{"formula": "GaSb/CdS0.4375Se0.5625 on CdS0.5Se0.5(110)", "xc": "ML-HSE06 + spin-orbit coupling", "remark": "this method failed a lab check", "hole barrier from the first layer into the second [eV]": 1.8}